Estimated by a model fitted to DFT

compound, method, remark, work of separation per unit area [J m-2]
ScPd3 (111) on a GaSe (0001) [P6_3/mmc] substrate, estimated r2SCAN+rVV10, this method failed a lab check: work of separation, 0.95
P6/mmm YbSi2(10-11) on P21/c MoO2(10-1), estimated r2SCAN+rVV10, -, 1.7